Q: What does ML-DD-RSH-CAM give for Ti incorporated on the La sublattice in α-lanthanum metaborate (remark: further charges may be stable)?
A: The transition level above valence band (+1/0) is 3.28 eV.